Source of all values: a machine-learned model estimating the named method's output, not calculations or measurements. Some random noise has been added.

The value we adopt for the ML-HSE06 neutral-pair binding energy of a vacant lattice site adjacent to substitutional Sc in silicon is about 3.1 eV.
Note that the ML-HSE06 pairing energy (isolated neutral defects minus neutral pair, positive if bound) for one As atom in place of a host O atom as a nearest neighbour of the O_i defect in monoclinic ZrO2 is 3.15 eV.
For substitutional N at the boundary between Ge(110) and a film of PtIn2 (remark: an idealized interface), the segregation energy (minimum dopant energy over interface sites minus its energy within the semiconductor) at the ML-r2SCAN level of theory is -2.35 eV.
What does ML-HSE06 give for the defect-defect binding energy of the first-neighbour pair formed by Cr at an interstitial site and the H_Si substitutional defect in SiGe (remark: all defects neutral)? about 2.16 eV.
With ML-HSE06, the neutral-pair binding energy (positive when the pair is more stable than its separate neutral parts) for a single N atom replacing O immediately neighbouring Zn at an interstitial site in bixbyite In2O3 is about 2.73 eV.
The value we adopt for the ML-r2SCAN+rVV10 relaxed work of adhesion of Sr-ended orthorhombic perovskite-type SrHfO3(101) coated with Rh(111), with H at a coverage of 1/2 ML at the boundary (remark: this method failed a lab check: a work of adhesion's change between two substrates) is 1.07 J/m2.
Result for Mo at an interstitial site added to a vacancy with three As on neighbouring lattice sites in silicon, ML-HSE06 level, interstitial detachment energy (cost of moving the added interstitial far from the cluster, all species neutral): about 1.9 eV.
[ML-HSE06] The pair binding energy for C on the S sublattice immediately neighbouring Y occupying one Zn site in ZnS (remark: all defects neutral) is 3.4 eV.
For the relaxed separation work of Ta(110) in contact with Ti-ended Ti2AlN(0001) (211 MAX structure) across an interface containing H at a coverage of 0.60 ML (remark: not checked against measurements), ML-r2SCAN yields 3.6 J/m².
The short answer is that the ML-HSE06 neutral-pair binding energy (positive when the pair is more stable than its separate neutral parts) for cuprite Cu2O containing an extra C atom between lattice sites and a single Cl atom replacing O as nearest neighbours is 1.6 eV.
With exchange and correlation described by ML-r2SCAN, the segregation energy per atom (most stable interface position minus a position inside the semiconductor) for the IrO2/SiGe(001) heterointerface hosting N at an interstitial site (remark: an idealized interface) is -1.83 eV.
The short answer is that the ML-r2SCAN relaxed adhesion energy (work per area to split the interface, minimized over which surface keeps the impurity) for a layer of Ir(001) on a substrate of rutile-type RuO2(110) with Cl at a coverage of 0.45 ML sandwiched between them (remark: not checked against measurements) is 0.14 J/m².
ML-HSE06 total binding energy (energy released on assembling the neutral cluster from isolated neutral defects) for a cluster of one Ga and one C substituted next to a vacancy in Si: about 2.03 eV.
ML-HSE06 puts the pair binding energy for the product of the Au_i defect falling into the V_Zn defect in InGaZnO4 (P2/m) (remark: all defects neutral) at about 4.2 eV.
What does ML-HSE06 give for the attachment energy (one extra neutral interstitial joining a neutral cluster, positive if bound) of an extra W atom between lattice sites held at a dopant-vacancy complex of composition Ge4V in silicon? 2.5 eV.
The binding energy (drop in energy from two distant neutral defects to one neutral pair) for one Au atom in an interstitial position paired with interstitial Na at nearest-neighbour distance in β-Si3N4, according to ML-HSE06, is about 3.0 eV.
For the relaxed film-substrate work of separation of TiO2-ended SrTiO3(001) (cubic perovskite structure) coated with Ni(001), with an amount of Mn equivalent to 0.62 ML at the boundary (remark: not checked against measurements), ML-r2SCAN yields 2.5 J/m².
